Estimated by a model fitted to DFT

We ran ML-estimated HSE06 on the nearest-neighbour configuration of Ca substituting for Ga and Br substituting for O in β-Ga2O3 (remark: shallow levels aren't counted) and found that its +1/0 thermodynamic level below the CBM is 3.58 eV. We ran ML-estimated HSE06 on Hf on Ga's site next to interstitial Co in wurtzite GaN (space group P63mc) (remark: shallow levels aren't counted) and found that its transition level below conduction band (+2/+1) is 0.12 eV. When a complex of Au substituting for Si and Pt at a Si site in silicon is calculated with estimated HSE06 (remark: shallow levels aren't counted), the 0/-1 thermodynamic level below the CBM is 0.57 eV. We ran surrogate HSE06 on Si on C's site next to Sn on C's site in diamond (C) (remark: shallow levels aren't counted) and found that its transition level below conduction band (+2/+1) is 5.1 eV. We ran surrogate HSE06 on the Al_La-Cr_i pair in hexagonal La2O3 (space group P-3m1) (remark: shallow levels aren't counted) and found that its +4/+3 thermodynamic level below the CBM is 3.72 eV. We ran surrogate HSE06 on a complex of gold replacing a germanium atom and nitrogen in place of one germanium atom in germanium (remark: shallow levels aren't counted) and found that its -1/-2 thermodynamic level below the CBM is 0.08 eV. We ran ML-HSE06 on the Te_O substitutional defect and substitutional F on the O site on neighbouring sites in rutile SnO2 (space group P42/mnm) (remark: shallow levels aren't counted) and found that its +5/+3 level below the conduction band minimum is 2.47 eV. We ran ML-estimated HSE06 on the Na-on-Si substitution immediately neighbouring the C-on-N substitution in sinoite (Si2N2O) (remark: shallow levels aren't counted) and found that its E_C − ε(-3/-4) is 1.82 eV. We ran estimated HSE06 on the 1NN complex of one Cd atom in place of a host Ge atom with As occupying one Ge site in zinc-blende SiGe (an ordered alloy) (remark: shallow levels aren't counted) and found that its CBM-referenced depth of ε(0/-1) is 0.86 eV. When one Fe atom in an interstitial position directly beside an extra N atom between lattice sites in 4H-SiC is calculated with surrogate HSE06 (remark: shallow levels aren't counted), the CBM-referenced depth of ε(0/-1) is 0.25 eV. When interstitial F and the W-on-Ga substitution side by side in zinc-blende GaAs is calculated with ML-HSE06 (remark: shallow levels aren't counted), the transition level below conduction band (0/-1) is 0.07 eV. We ran ML-HSE06 on Sb substituting for B beside substitutional Nb on the B sublattice in bulk hexagonal BN (remark: shallow levels aren't counted) and found that its transition level below conduction band (+3/+2) is 4.72 eV. We ran ML-estimated HSE06 on a nearest-neighbor pair of an O interstitial and a F_S substitution in 2H-MoS2 (space group P63/mmc) (remark: shallow levels aren't counted) and found that its CBM-referenced depth of ε(+1/0) is 0.89 eV. We ran estimated HSE06 on Mn on Ga's site next to Ni on Ga's site in 3C-GaP (remark: shallow levels aren't counted) and found that its transition level below conduction band (-1/-2) is 1.28 eV. We ran ML-HSE06 on C on F's site next to interstitial Li in cubic CaF2 (remark: shallow levels aren't counted) and found that its ε(+1/0) measured down from the conduction band edge is 4.99 eV. We ran ML-HSE06 on a complex of a P_Sc substitution and an extra, interstitial Cr atom in cubic Sc2O3 (remark: shallow levels aren't counted) and found that its CBM-referenced depth of ε(+2/+1) is 2.3 eV. When a complex of I substituting for O and La substituting for Zr in Hf0.5Zr0.5O2 in hafnia's polar orthorhombic form, with Hf and Zr in alternate (001) planes is calculated with ML-HSE06 (remark: shallow levels aren't counted), the +2/0 transition level relative to the CBM (downward) is 4.32 eV. We ran surrogate HSE06 on Si replacing a Hf atom next to a Be atom at an interstitial site in m-HfO2 (remark: shallow levels aren't counted) and found that its energy of the +2/0 transition below the conduction band bottom is 1.77 eV. We ran estimated HSE06 on the N-on-Te substitution and C at a site normally held by Cd on neighbouring sites in cubic CdTe (remark: shallow levels aren't counted) and found that its ε(+1/-1) measured down from the conduction band edge is 0.39 eV. We ran surrogate HSE06 on P replacing an O atom beside a K atom occupying a Si site in α-quartz SiO2 (remark: shallow levels aren't counted) and found that its E_C − ε(-1/-2) is 2.86 eV. We ran ML-predicted HSE06 on Cu on the Zn site beside Cu replacing a Zn atom in wurtzite ZnO (remark: shallow levels aren't counted) and found that its depth of the +1/0 level below the CBM is 2.3 eV. We ran estimated HSE06 on a complex of arsenic replacing a silicon atom and a carbon atom at an interstitial site in hafnon (HfSiO4) (remark: shallow levels aren't counted) and found that its transition level below conduction band (-3/-4) is 0.02 eV. When substitutional B on the Zr sublattice next to Si substituting for Zr in monoclinic ZrO2 (space group P21/c) is calculated with ML-HSE06 (remark: shallow levels aren't counted), the transition level below conduction band (-1/-3) is 0.27 eV. We ran estimated HSE06 on Mo on the Ce sublattice paired with a single N interstitial at nearest-neighbour distance in fluorite CeO2 (remark: shallow levels aren't counted) and found that its +3/+1 transition level relative to the CBM (downward) is 1.74 eV.